Machine-learning estimates for materials that may not exist.

## ordered Cd0.375Zn0.625Cl2 (space group P2/m), (001) slab
ML-r2SCAN+rVV10 results
ionization potential (IP): 8.04 eV

## 48.2MgO-20.5Al2O3-31.3HfO2 glass (mol%)
ML-r2SCAN with HSE06's shift results
remark: a learned potential made the glass; this method failed a lab check
predicted Eg (Tauc): 5.62 eV

## CoAg7 (space group P-6m2)
ML-r2SCAN results
shear modulus G: 33.6 GPa

## germanium tetrafluoride (space group I4/mmm)
ML-r2SCAN+rVV10 results
me*: 0.58 mₑ

## Fe2GaVO6 (space group Pna2_1)
ML-r2SCAN+U results
me*: 10.9 mₑ

## ullmannite-type BiIrSe, P_Se
ML-r2SCAN with HSE06 band edges results
remark: further charges may be stable
transition level ε(0/-) measured from the VBM: 0.02 eV

## PdMoO4 (space group I41md), (100) surface
ML-RPBE results
E_ads(N) from RPBE: 1.68 eV

## NaCuScCl5 (space group C2/c), (101) slab
an ML model of the study of adsorption in HSE06+D4 (starting from r2SCAN+rVV10's structures) results
CO adsorption energy (HSE06+D4): -0.68 eV

## RbBaYF6 (space group P-1)
ML-r2SCAN results
hole effective mass: 16.7 mₑ

## V2SiSe4 (space group Pnma)
ML-HSE06 results
predicted bandgap: 1.98 eV

## Sc8CoAg2 (space group C2/m), (31-2) slab
ML-r2SCAN results
surface energy γ: 1.37 J/m2

## fcc titanium, single gallium impurity atom
ML-r2SCAN results
enthalpy of dissolution of the solute from its elemental form: -1.26 eV

## Sr3SbP (space group P2_1/c)
ML-r2SCAN+rVV10 results
me*: 0.30 mₑ

## FeC2N2S2 bilayer
ML-r2SCAN+rVV10 results
remark: this method failed a lab check
work of separation W_sep: 0.217 J/m2

## amorphous Al45Ge10Te45
ML-r2SCAN+rVV10 results
remark: a learned potential made the glass
formation energy E_f: -0.28 eV atom⁻¹

## BaPdP (space group P21/c), temperature: 300
ML-r2SCAN results
κL (avg., isotopically pure, 300 K, r2SCAN-BTE): 2.08 W/(m K)